Machine-learning estimates, not calculations

tetragonal HfH2(101) deposited on hexagonal Hf(10-11) / ML-r²SCAN+rVV10 / W_sep 3.12 J/m^2
hexagonal Ti3Al(10-10) deposited on trigonal HfTe2(0001) / ML-r²SCAN+rVV10 / W_sep 1.63 J/m^2
P4/mmm MnPd(101) on I4/mcm Zr2Si(101) / ML-r²SCAN+rVV10 / W_sep 3.32 J/m^2
rhombohedral Zr3O(11-23) deposited on hexagonal Be(0001) / ML-r²SCAN+rVV10 / W_sep 3.54 J/m^2
RuO2(101) (rutile type)/Ca(001) interface / ML-r²SCAN+rVV10 (remark: this method has passed no lab check, and failed one on pairs that react) / W_sep 3.78 J/m^2
cubic V3Sb(111) deposited on hexagonal LaGa2(10-11) / ML-r²SCAN+rVV10 / W_sep 2.8 J/m^2
cubic TbN(100) deposited on cubic Rb2O(110) / ML-r²SCAN+rVV10 / W_sep 0.8 J/m^2
tetragonal Pt2Si(112) deposited on cubic MnS(100) / ML-r²SCAN+rVV10 (remark: this method failed a lab check: work of separation) / W_sep 1.18 J/m^2
Pnma TiSi(110) on Im-3m Cs(110) / ML-r²SCAN+rVV10 / W_sep 0.85 J/m^2
R32 Ni3S2(10-11) on P4mm PbTiO3(100) / ML-r²SCAN+rVV10 (remark: this method failed a lab check: work of separation) / W_sep 1.2 J/m^2
cubic HfN(100) deposited on tetragonal BaHCl(001) / ML-r²SCAN+rVV10 (remark: this method failed a lab check: work of separation) / W_sep 0.72 J/m^2
W(110) [Im-3m] deposited on tetragonal TaMoN(001) / ML-r²SCAN+rVV10 / W_sep 2.82 J/m^2